| Crystal | Method | Remark | Result |
|---|---|---|---|
| a-(La2O3)0.46(ZrO2)0.35(SiO2)0.19 | ML-r2SCAN+rVV10 | a learned potential made the glass | Young's modulus 89 GPa |
| film of Ca3Os on Al2O3 | ML-r2SCAN | a learned potential made the glass; this method failed a lab check | eWF 3.27 eV |